Output of a DFT surrogate for materials that may not exist (not simulated directly)

At the ML-r2SCAN level, the (203̄) surface of LiLaW₂O₈ (lithium lanthanum tungstate) (No. 2) (from the bulk band edges) shows an ionization energy of 7.82 eV.